Surrogate-model predictions

With surrogate r²SCAN+rVV10, we obtain for NdS(100)/PtP2(100) (remark: this method failed a lab check: work of separation) a work of separation of 2.03 J m⁻². With surrogate r²SCAN+rVV10, we obtain for YZn(100)/Mo5Si3(110) a work of separation of 3.38 J m⁻². Calculations on NbGa3(112)/TaSe3(001) with surrogate r²SCAN+rVV10 yield a work of separation of 1.04 J m⁻². Calculations on NiGe(011)/FeNi3(110) with surrogate r²SCAN+rVV10 yield a work of separation of 3.32 J m⁻². With surrogate r²SCAN+rVV10, we obtain for ThNi2(0001)/VNi3(101) a work of separation of 5.34 J m⁻². With surrogate r²SCAN+rVV10, we obtain for P4/nmm ZrSiS(001) on P63/mmc Cd(0001) a work of separation of 0.58 J m⁻². Calculations on DyH2(111)/Pt3Ge2(001) with surrogate r²SCAN+rVV10 yield a work of separation of 2.08 J m⁻². With surrogate r²SCAN+rVV10, we obtain for Au(100)/CaO2(001) (remark: this method failed a lab check: work of separation) a work of separation of 0.78 J m⁻². With surrogate r²SCAN+rVV10, we obtain for In(001)/Bi2O2Se(103) (remark: this method failed a lab check: work of separation) a work of separation of 0.67 J m⁻². With surrogate r²SCAN+rVV10, we obtain for PdCu3(100)/YNi2(111) a work of separation of 3.29 J m⁻². With surrogate r²SCAN+rVV10, we obtain for MgB2(10-10)/cubic ZnS(110) (remark: this method failed a lab check: work of separation) a work of separation of 1.24 J m⁻². With surrogate r²SCAN+rVV10, we obtain for I4/mcm W2B(001) on Fm-3m Pd(100) a work of separation of 5.89 J m⁻². With surrogate r²SCAN+rVV10, we obtain for TmTl(100)/ZnGa2O4(100) (remark: this method failed a lab check: work of separation) a work of separation of 4.37 J m⁻². With surrogate r²SCAN+rVV10, we obtain for Zn(0001)/PtGe2(010) a work of separation of 1.48 J m⁻². With surrogate r²SCAN+rVV10, we obtain for tetragonal YSi2(001)/CaF2(111) (remark: this method failed a lab check: work of separation) a work of separation of 0.39 J m⁻². With surrogate r²SCAN+rVV10, we obtain for YbHg(110)/ZrPtGe(100) a work of separation of 2.43 J m⁻². With surrogate r²SCAN+rVV10, we obtain for HfC(100)/MnPt(001) a work of separation of 2.88 J m⁻². Calculations on TiN(100)/ScB12(110) with surrogate r²SCAN+rVV10 yield a work of separation of 2.3 J m⁻². With surrogate r²SCAN+rVV10, we obtain for Rb2O(111)/Y2SiO5(11-1) a work of separation of 1.36 J m⁻². With surrogate r²SCAN+rVV10, we obtain for ScSe(100)/WN(0001) a work of separation of 4.02 J m⁻². With surrogate r²SCAN+rVV10, we obtain for the HfSiO4(100)/Al(111) interface (remark: this method failed a lab check: a work of adhesion's change between two substrates) a work of separation of 0.77 J m⁻². Calculations on LaCd(110)/orthorhombic BaTiO3(100) with surrogate r²SCAN+rVV10 (remark: this method failed a lab check: work of separation) yield a work of separation of 1.73 J m⁻². Calculations on MnS(100)/MgSiN2(100) with surrogate r²SCAN+rVV10 yield a work of separation of 1.16 J m⁻². Calculations on the ZrO2-terminated BaZrO3(001)/Zr(0001) interface with surrogate r²SCAN+rVV10 (remark: this method failed a lab check: a work of adhesion's change between two substrates) yield a work of separation of 1.9 J m⁻². Calculations on La4Ti3O12(10-14)/BaWO4(001) with surrogate r²SCAN+rVV10 yield a work of separation of 0.93 J m⁻². With surrogate r²SCAN+rVV10, we obtain for Nb5Ge3(211)/TbHg(100) a work of separation of 3.07 J m⁻². Calculations on ThRh3(100)/ZrTe(10-10) with surrogate r²SCAN+rVV10 yield a work of separation of 2.45 J m⁻². With surrogate r²SCAN+rVV10, we obtain for Zr2Si(001)/LaTe(100) a work of separation of 1.78 J m⁻². Calculations on PdCu3(100)/IrGe(001) with surrogate r²SCAN+rVV10 yield a work of separation of 2.93 J m⁻². With surrogate r²SCAN+rVV10, we obtain for Mo(110) on Si3N4(0001) (β-silicon nitride structure) (remark: this method failed its lab check) a work of separation of 3.2 J m⁻². With surrogate r²SCAN+rVV10, we obtain for LaMg2(111)/SrGd2O4(100) (remark: this method failed a lab check: work of separation) a work of separation of 1.09 J m⁻². With surrogate r²SCAN+rVV10, we obtain for Ta2N(10-10)/Mn2Au(110) a work of separation of 3.13 J m⁻².